| formula | symmetry | system | theory | solution enthalpy referenced to the pure solute element [eV] |
|---|---|---|---|---|
| Cr | Im-3m | dilute Ga solute | ML-DFT (r2SCAN) | -0.15 |
| Cu | I4/mmm | dilute limit of Pd doping | ML-DFT (r2SCAN) | -0.33 |
| Te | C2/m | dilute limit of Sr doping | ML-r²SCAN+rVV10 | -2.81 |
| Bi | Fm-3m | dilute Ru solute | ML-DFT (r2SCAN) | 1.95 |
| Pt | Fm-3m | dilute Ni solute | ML-DFT (r2SCAN) | -0.39 |
| Ag | P63/mmc | dilute limit of Ti doping | ML-DFT (r2SCAN) | 0.63 |
| Sb | Fm-3m | dilute limit of Mn doping | ML-DFT (r2SCAN) | 0.09 |
| Sn | I41/amd | dilute limit of Si doping | ML-DFT (r2SCAN) | 0.95 |